Properties predicted by machine learning for possibly hypothetical materials:

At the ML-r2SCAN+rVV10 level, the Cu2ZnSnS4(100)/BaNbO3(100) interface (remark: this method failed a lab check) shows an interfacial work of separation of 1.4 J/m². At the ML-r2SCAN+rVV10 level, V2ReO4F9 (Cmc21) shows an effective mass of electrons of 22 m_e. At the ML-r2SCAN level, LiCrO2(PO4) (P21/c) shows a modulus of rigidity (G) of 27 GPa. According to ML-r2SCAN+rVV10, CsBiTe2 (P-3m1) has a modulus of rigidity (G) of 15 GPa. According to ML-r2SCAN+rVV10, the (310) face of Au2SiSb2 (C2/m) has a γ_surf of 0.7 J/m². According to ML-DD-RSH-CAM, sulfur on the cadmium site (SCd) in cadmium sulfide CdS (F-43m) (remark: further charges may be stable) has a charge-state transition level (0/-1) referenced to the VBM of 2.2 eV. At the ML-r2SCAN level, the (10-13) face of Hf3TaSe3S2 (P-3m1) shows a r2SCAN-calculated hydrogen adsorption energy ΔE_H of -0.7 eV. According to ML-r2SCAN, the manganese tantalum oxide MnTaO3 (C2/m) has a static εr of 20. According to ML-r2SCAN with HSE06 band edges, HfMo2 on InP(001) (remark: this method failed a lab check) has an electron barrier height of 0.3 eV. At the ML-r2SCAN level, the lanthanum scandium zirconium sulfide LaScZr2S6 (C2/m) shows a formation energy from the elements of -2.1 eV per atom. At the ML-HSE06 with spin–orbit coupling level, an In0.8125Al0.1875As/In0.0625Al0.9375As0.5625Sb0.4375 heterostructure grown on AlAs0.25Sb0.75(001) (remark: this method failed a lab check) shows a valence band step from In0.0625Al0.9375As0.5625Sb0.4375 to In0.8125Al0.1875As of -0.1 eV. At the ML-HSE06 level, the (21-1) face of Ge2Si (P-1) (from the bulk band edges) shows a VBM depth below vacuum of 5.0 eV.